These calculated values have been blurred a little, so none is exact

1. germanium, Sb_Ge-V_Ge complex: approximate HSE06 ε(-2/-3) above the valence band maximum 0.71 eV
2. silicon, S substituting for Si paired with an extra, interstitial Ni atom: approximate HSE06 (+1/0) level measured from the valence band maximum 0.6 eV
3. 4H-SiC in P63mc, Ga_Si-C_i pair: approximate HSE06 ε(0/-1) − E_V 1.96 eV
4. bulk 2H-WS2, rhenium on the tungsten site: approximate HSE06 (remark: the donor level of Re_W is probably too deep) 0/-1 thermodynamic level (from VBM) 1.24 eV
5. zinc-blende InP in F-43m, nearest-neighbor pair of a Sn atom occupying an In site and P on the In site: approximate HSE06 energy of the +2/+1 transition above the valence band top 0.54 eV
6. zinc-blende GaAs, Ga_As substitutional defect paired with a single H interstitial at nearest-neighbour distance: approximate HSE06 transition level for 0/-1 relative to the VBM 0.8 eV
7. baddeleyite-type HfO2, Sc_Hf-Sr_Hf complex: approximate HSE06 (remark: the host may rearrange around Sc_Hf–Sr_Hf(0); the host may rearrange around Sc_Hf–Sr_Hf(-1)) E(0/-1) − E_VBM 1.03 eV
8. rhombohedral LaAlO3 in R-3c, H_i-H_i complex: approximate HSE06 (remark: at or just beyond a band edge in HSE06) transition level above valence band (0/-2) 5.12 eV
9. rutile (TiO2), nearest-neighbour pair of one Al atom in place of a host Ti atom and the Ga-on-Ti substitution: approximate HSE06 (remark: sensitive to the host's soft mode; the host may rearrange around Al_Ti–Ga_Ti(+1)) +1/0 charge-state transition energy above the VBM 0.12 eV
10. wurtzite GaN in P63mc, Si at a site normally held by Ga and the N vacancy on neighbouring sites: approximate HSE06 +1/0 level relative to the VBM 2.74 eV
11. bixbyite In2O3 in Ia-3, nearest-neighbour configuration of a single In vacancy and the Zn-on-In substitution: approximate HSE06 (remark: the host may rearrange around Zn_In–v_In(+2); the host may rearrange around Zn_In–v_In(+1)) +2/+1 ionization level above the VBM 0.22 eV
12. α-Al2O3, complex of C replacing an Al atom and a Ga atom occupying an Al site: approximate HSE06 (remark: C_Al–Ga_Al(-4) has rearranged away from the named sites; the host may rearrange around C_Al–Ga_Al(-4); C_Al–Ga_Al(-4) may not be converged; C_Al–Ga_Al(-5) can rearrange into a lower defect; C_Al–Ga_Al(-5) has rearranged away from the named sites; the host may rearrange around C_Al–Ga_Al(-5); some electrons of C_Al–Ga_Al(-5) may be the host's own; C_Al–Ga_Al(-5) may not be converged) ε(-4/-5) above the valence band maximum 8.24 eV
13. monoclinic ZrO2, nearest-neighbor pair of interstitial H and Cl on the O site: approximate HSE06 thermodynamic charge transition level (0/-1) from the valence band 5.26 eV
14. bixbyite Y2O3, N_O substitution next to substitutional Si on the Y sublattice: approximate HSE06 ε(+1/0) − E_V 2.58 eV
15. zinc-blende GaP, complex of an O_P substitution and substitutional Si on the Ga sublattice: approximate HSE06 (remark: O_P–Si_Ga(-2) has rearranged away from the named sites) transition level above valence band (0/-2) 1.76 eV
16. wurtzite ZnO, Cu on Zn's site next to interstitial Zn: approximate HSE06 (remark: Cu_Zn–Zn_i(+2) has rearranged away from the named sites) thermodynamic charge transition level (+2/+1) from the valence band 0.25 eV
17. diamond, nearest-neighbour pair of Sn occupying one C site and Ge at a site normally held by C: approximate HSE06 (remark: Ge_C–Sn_C(+2) may not be converged; Ge_C–Sn_C(+1) may not be converged) transition level for +2/+1 relative to the VBM -0.26 eV
18. α-quartz SiO2, C on O's site next to interstitial Li: approximate HSE06 (remark: C_O–Li_i(+1) is lower with its parts further apart) position of the +1/0 level above the VBM 3.18 eV
19. orthorhombic Si2N2O, nearest-neighbour pair of F occupying one O site and one P atom in place of a host Si atom: approximate HSE06 +1/0 level relative to the VBM 2.07 eV
20. zircon, ZrSiO4, substitutional F on the O sublattice beside a F atom occupying an O site: approximate HSE06 (remark: F_O–F_O(0) has rearranged away from the named sites; the host may rearrange around F_O–F_O(0)) transition level above valence band (+2/0) 4.53 eV
21. rutile GeO2, nearest-neighbor pair of a missing oxygen atom and substitutional silicon on the germanium sublattice: approximate HSE06 location of ε(+2/0) above the valence band edge 2.41 eV
22. MgO in Fm-3m, nearest-neighbor pair of Na substituting for Mg and N in place of one O atom: approximate HSE06 (remark: N_O–Na_Mg(+4) may not be converged) energy of the +4/+3 transition above the valence band top 0.07 eV
23. hafnon, HfSiO4, P on Si's site next to a vacancy of Si: approximate HSE06 (remark: P_Si–v_Si(-3) may not be converged; P_Si–v_Si can rearrange into a lower defect) thermodynamic 0/-3 level above the valence band 2.69 eV
24. Hf0.5Zr0.5O2 in hafnia's polar orthorhombic form, with Hf and Zr in alternate (001) planes, Y at a Zr site paired with a H_i interstitial: approximate HSE06 (0/-2) level measured from the valence band maximum 4.16 eV
25. bulk hexagonal BN, nearest-neighbor pair of a vacant B site and substitutional Si on the B sublattice: approximate HSE06 (remark: Si_B–v_B(-3) may not be converged) location of ε(-2/-3) above the valence band edge 4.83 eV
26. wurtzite AlN in P63mc, Zn-on-Al substitution in the first coordination shell of O at a site normally held by N: approximate HSE06 ε(+1/0) − E_V 0.79 eV
27. crystalline InGaZnO4, with Ga and Zn ordered in rows, V_O vacancy: approximate HSE06 (+2/0) level measured from the valence band maximum 2.48 eV
28. β-Si3N4, C at a site normally held by N immediately neighbouring an empty N lattice site: approximate HSE06 (remark: C_N–v_N(-4) may not be converged; at or just beyond a band edge in HSE06) E(-3/-4) − E_VBM 5.37 eV
29. beta-Ga2O3 in C2/m, vacancy of O next to a vacancy of O: approximate HSE06 (remark: v_O–v_O(+4) has rearranged away from the named sites) (+4/+2) level measured from the valence band maximum 2.28 eV
30. zinc-blende ZnS, Ag on Zn's site: approximate HSE06 0/-1 level relative to the VBM 0.95 eV
31. litharge-type SnO, Y on Sn's site next to interstitial H: approximate HSE06 (remark: at or just beyond a band edge in HSE06) +2/0 charge-state transition energy above the VBM 0.21 eV
32. bulk 2H-MoS2, one F atom in place of a host S atom adjacent to the S vacancy: approximate HSE06 (remark: F_S–v_S(+1) has its parts in two layers) energy of the +1/0 transition above the valence band top -0.23 eV